Machine-learning estimates for known or invented materials (not first-principles results).

Calculations on Mn3Pt12Au (P4/mmm) with ML-DFT (r2SCAN) yield a cohesion energy of 5.43 eV per atom.
Calculations on the PbS (111)/VN (100) interface with ML-r2SCAN+rVV10 yield a shortest nearest-neighbour distance across the interface of 2.73 Å.
With ML-DFT (r2SCAN), we obtain for LaGaIrBr$_{6}$ (P$\bar{3}$1c) a Θ$_{CW}$ of -20 K.
Calculations on Th2Ni7 (R-3m) with ML-DFT (r2SCAN) yield a sound velocity v$_{T}$ (shear mode) of 2.28 km s⁻¹.
With ML-r2SCAN+U and HSE06, we obtain for Sr$_{3}$Nb$_{6}$Fe$_{2}$O$_{21}$ (P2$_{1}$) a refractive index anisotropy (Δn) of 0.094.
Calculations on PdPrAuGa (F$\bar{4}$3m) with ML-DFT (r2SCAN) yield an E$_{form}$ (SOC) of -0.69 eV per atom.
With ML-DFT (r2SCAN), we obtain for CuCdCr$_{4}$Se$_{8}$ (F$\bar{4}$3m) an average phonon frequency of 167 cm^-1.
With ML-DFT (r2SCAN), we obtain for V$_{2}$SiNiIr$_{2}$Ti$_{2}$ (Pmn2$_{1}$) a v$_{F}$,rms of 2.01 ×10⁵ m/s.
With ML-DFT (r2SCAN), we obtain for Zr$_{6}$ZnAu (I$\bar{4}$) a total DOS at the Fermi energy of 0.97 per eV per atom.
Calculations on P on O's site in Bi2W2O9 (Pbcn) with ML-r2SCAN, against HSE06's band edges yield a depth of the defect's deepest level from the nearer band edge of 1.13 eV.
With ML-DFT (r2SCAN), we obtain for Rh2TeSn4 (R32) a product of resistivity and mean free path of 37.6 ×10⁻¹⁶ Ω m².
Calculations on C3H2RbN5O5 (P21/c) with ML-r2SCAN+rVV10 yield an energy separation to the next conduction band of 0.00 eV.
With ML-r2SCAN+rVV10, we obtain for Sb$_{8}$AlTe$_{3}$S$_{3}$ (R$\bar{3}$m) a ρ × λ (worst axis) of 118 ×10⁻¹⁶ Ω m².
Calculations on Ti$_{6}$AuGa$_{5}$ (P2/m) with ML-DFT (r2SCAN) yield a spectral width of the hyperbolic regime of 0.000 eV.
With ML-DFT (r2SCAN), we obtain for LaCu$_{2}$Ge$_{2}$ (P4/nmm) a T$_{lum}$ (film thickness 10 nm) of 25.5 %.
Calculations on Ag$_{2}$TiGeO$_{5}$ (P4/nmm) with ML-DFT (r2SCAN) yield a negative ratio of transverse to axial strain of 0.411.
With ML-DFT (r2SCAN), we obtain for YPd$_{4}$AuIn$_{2}$ (I4/mmm) a single-crystal elastic constant C66 of 47.9 GPa.
With ML-DFT (r2SCAN), we obtain for Y$_{4}$ScSb$_{5}$ (I4/m) a universal anisotropy index (5G_V/G$_{R}$ + K$_{V}$/K$_{R}$ − 6) of 1.01.
With ML-DFT (r2SCAN), we obtain for In$_{2}$CuMo$_{2}$Pd$_{16}$Rh (I$\bar{4}$m2) a T$_{lum}$ (film thickness 10 nm) of 14.1 %.
Calculations on AgPdSnS$_{4}$ (Imma) with ML-DFT (r2SCAN) yield a Debye temperature θ$_{D}$ of 240 K.
Calculations on ThPdGe$_{2}$ (Cmcm) with ML-DFT (r2SCAN) yield an electronic DOS at the Fermi energy of 0.335 per eV per atom.
Calculations on Y$_{4}$Pd$_{2}$SnGe$_{4}$ (C2/m) with ML-DFT (r2SCAN) yield a calculated density of 6.96 g cm⁻³.
Calculations on NiSnGe$_{2}$O$_{7}$ (P1) with ML-PBEsol+U yield a highest longitudinal-optic (LO) polar mode frequency of 865 cm^-1.
With ML-r2SCAN+rVV10 and r2SCAN, we obtain for Mg2BeTeSe2 (Imm2) an electron polaron stabilization energy of 30 meV.